Estimates, from a fitted model

# ML-estimated Debye θ [K]; ML-estimated incompressibility [GPa]
LiSb | 217, 29
LaOs2Ge2 | 270, 140
Cu2AlV | 364, 140
ErSe0.05S0.95 | 261, 100
NdSb1.79Te0.21 | 220, 62
AlAgSr2Ge2 | 268, 51
SrGeAu | 218, 64
LaCu0.32Ag0.08Te2 | 209, 51